compound	symmetry	case	method	VBM depth below vacuum [eV]
ordered YSc$_{1.5}$Al$_{1.5}$N$_{4}$(100) slab	P4/n	-	ML-r2SCAN	3.90
TlScSe$_{2}$ (thallium scandium selenide)	R$\bar{3}$m	(01$\bar{1}$5) slab	ML-r2SCAN+rVV10	4.78
LiInSi$_{2}$Se$_{6}$(310) slab	C2/c	-	ML-r2SCAN	5.96
Li$_{4}$B$_{9}$S$_{9}$(010) slab	P$\bar{1}$	-	ML-r2SCAN	5.81
CaCrO$_{3}$ (calcium chromium oxide)	P$\bar{1}$	(111) slab	ML-r2SCAN	4.74
Sr$_{3}$Cd$_{4}$Te$_{6}$I$_{2}$(110) slab	Cm	-	ML-r2SCAN+rVV10	5.67
Ac$_{8}$Sc$_{7}$VO$_{24}$ (actinium scandium vanadium oxide)	P$\bar{1}$	(1$\bar{1}$0) slab	ML-r2SCAN	3.27
MgPtO$_{3}$ (magnesium platinum oxide)	Cmcm	(131) slab	ML-r2SCAN+rVV10	5.53
Rb$_{3}$ScS$_{3}$ (rubidium scandium sulfide)	P2$_{1}$3	(100) slab	ML-r2SCAN	3.76
GeO(001) slab	Cmce	-	ML-r2SCAN+rVV10	5.37
MgAl$_{2}$O$_{4}$ (magnesium aluminum oxide)	Imma	(101) slab	ML-r2SCAN	4.97
HgZn$_{2}$Si$_{8}$P$_{2}$(0001) slab	P$\bar{3}$m1	-	ML-r2SCAN	4.77
Ni15Ge2O19	P-31m	(10-12) surface	ML-r2SCAN	5.03
RaAl$_{2}$TeS$_{6}$(001) slab	P4$_{3}$	-	ML-r2SCAN+rVV10	5.17
ordered Mo$_{0.5}$W$_{0.5}$O$_{2}$(20$\bar{1}$) slab	C2/m	-	ML-r2SCAN+U+rVV10	5.31
ZnTiO$_{3}$ (zinc titanium oxide)	Cmcm	(130) slab	ML-r2SCAN+rVV10	6.15
SnTi$_{2}$O$_{6}$ (tin titanium oxide)	C2/m	(20$\bar{1}$) slab	ML-r2SCAN+rVV10	8.15
Na$_{5}$TaWSe$_{8}$ (sodium tantalum tungsten selenide)	C2	(110) slab	ML-r2SCAN+rVV10	4.97
C$_{12}$TeF$_{10}$(011) slab	P2$_{1}$	-	ML-r2SCAN	6.45
CsIO$_{4}$(100) slab	Pbcn	-	ML-r2SCAN+rVV10	6.76
Sc$_{3}$AsO$_{6}$(10$\bar{1}$2) slab	P$\bar{3}$m1	-	ML-r2SCAN+rVV10	5.32
CaZn2P2	P-3m1	(01-11) surface	ML-r2SCAN	4.01
Na$_{2}$Li$_{2}$TaNb$_{2}$RuO$_{12}$(0001) slab	R$\bar{3}$	-	ML-r2SCAN	5.61
Ca3MgNb2O9	P21/c	(001) surface	ML-r2SCAN	5.58